Machine-learning estimates, not calculations

ML-estimated HSE06 gives Ca on Si's site next to La on Zr's site in ZrSiO4 [I41/amd] a pairing energy for Ca_Si (q = -1) + La_Zr (q = -1) -> (Ca_Si-La_Zr) (q = -2) (energy cost of separating the pair) of -0.02 eV.
estimated HSE06 predicts that Ge on Ti's site next to N on O's site in anatase TiO2 [I41/amd] (remark: shallow levels aren't counted) has a transition level ε(+7/+5) measured from the VBM of 1.3 eV.
ML-estimated HSE06 gives the F_i–O_i complex in alpha-Al2O3 [#167] a pairing energy for F_i (q = -1) + O_i (q = -2) -> (F_i-O_i) (q = -3) (energy cost of separating the pair) of 0.03 eV.
surrogate HSE06 predicts that the Mo_Ga–Ti_Ga complex in monoclinic Ga2O3 has a pairing energy for Mo_Ga (q = 0) + Ti_Ga (q = +1) -> (Mo_Ga-Ti_Ga) (q = +1) (energy cost of separating the pair) of 0.06 eV.